# Properties predicted by machine learning for known or invented materials (not first-principles results)

amorphous SiO2–Hf3Nb interface by ML-DFT-r2SCAN (remark: a learned potential made the glass; this method failed a lab check) → metal gate effective work function 3.73 eV
GeCl2O6 (space group C2/c, no. 15) by ML-r²SCAN+U → shear modulus 10.9 GPa